Q: What does ML-r2SCAN meta-GGA give for the (105) surface of Y5Sb4Te (Immm)?
A: The work function is 3.6 eV.

Task: estimate the ML-r2SCAN meta-GGA result for Ga$_2$AlSc$_3$N$_6$ (P$\bar{3}$m1, #164).
Answer: energy of formation -1.4 eV/atom

Q: What does an ML model of a dielectric-dependent hybrid + SOC give for β-In0.25Ga1.75O3/β-Y1.25Lu0.75O3 on β-Ga2O3(010) (remark: this method failed a lab check)?
A: The electron barrier from the first layer into the second is 2.4 eV.

Task: estimate the ML-r²SCAN+rVV10 result for Cu3Au(111) on KBr(110) (rock salt structure) (remark: this method failed a lab check).
Answer: work of separation 0.5 J/m²

Task: estimate the ML-r²SCAN+U result for NpBaO$_4$ (Pbcm, #57).
Answer: bulk modulus 93 GPa

Task: estimate the ML-HSE06 + SOC result for the In$_{0.5625}$Al$_{0.1875}$Ga$_{0.25}$As$_{0.625}$P$_{0.375}$/In$_{0.4375}$Al$_{0.5625}$As$_{0.3125}$P$_{0.1875}$Sb$_{0.5}$ heterojunction grown on InAs(001) (remark: this method failed a lab check).
Answer: electron barrier from the first layer into the second 0.6 eV

Task: estimate the ML-HSE06 hybrid DFT result for a Zn$_{Te}$ center in ordered Mg$_{0.125}$Zn$_{0.875}$Te (F$\bar{4}$3m, #216) (remark: further charges may be stable).
Answer: transition level above valence band (+1/0) 1.0 eV

Task: estimate the ML-r²SCAN with hybrid band edges result for amorphous In$_{0.7}$Ti$_{0.3}$O$_{1.65}$ on 4H-SiC (remark: a learned potential made the glass; this method failed a lab check).
Answer: electron barrier -1.6 eV

Q: What does ML-r²SCAN+rVV10 give for cubic ZrO$_2$(110) on a KAuO$_2$(010) substrate (remark: this method failed a lab check)?
A: The work of separation is 0.6 J/m².

Task: estimate the ML model of a dielectric-dependent hybrid + SOC result for the NaNbO$_3$/LaScO$_3$ heterojunction grown on NaTa$_{0.25}$Nb$_{0.75}$O$_3$(001) (remark: this method failed a lab check).
Answer: electron barrier from the first layer into the second 3.0 eV

Q: What does ML-r2SCAN meta-GGA give for In$_2$Ba$_3$TlO$_3$ (Pmma, #51)?
A: The estimated band gap is 0.0 eV.

Q: What does ML-r2SCAN meta-GGA give for the (311) surface of Cu2MnSnTe2Se2 (Fmm2)?
A: The surface energy is 0.4 J/m2.

Q: What does ML-RPBE give for PdRuMg$_4$La$_2$(102) (Amm2, #38)?
A: The adsorption energy of OH by RPBE is -1.8 eV.

Task: estimate the ML-r2SCAN meta-GGA result for Hf$_2$Sc$_2$O$_7$ (P2, #3).
Answer: electronic permittivity by r2SCAN 4.4

Task: estimate the ML model of a learned potential result for SiAsSbTe glass (atomic ratio Si:As:Sb:Te = 20:7:36:37).
Answer: density 5.2 g/cm³

Q: What does ML-r²SCAN+rVV10 give for CuO$_2$Cl$_2$ (C2/m, #12)?
A: The hole mass is 7 m_e.